LaNi3/BP(001) metal-semiconductor junction by ML-r2SCAN → interface energy -0.19 J/m^2
indium telluride (InTe) in R-3m, As_Te by ML-HSE06 (remark: further charges may be stable) → (0/-) level relative to the valence band maximum 0.02 eV
calcium magnesium nickel nitride (CaMg40Ni7N32) in Imm2, (0 1 0) facet by ML-r2SCAN → surface energy 1.11 J/m^2
Ba2Mg7In intermetallic in P-4m2 by ML-r2SCAN → formation energy per atom -0.12 eV/atom
TaZrCN in R3m, (10-14) facet by ML-RPBE → RPBE adsorption energy of H 0.07 eV
ZrSiTe contact to single-layer ZrSe2 by ML-r2SCAN+rVV10 → energy per unit area to separate the interface into unrelaxed slabs 0.27 J/m^2
copper cobalt rhodium fluoride (CuCoRhF6) in Pc by ML-HSE06 → estimated electronic band gap 1.18 eV
radium zinc vanadium oxide (RaZnV2O7) in P21/c by ML-HSE06 → electronic contribution to the dielectric constant 3.46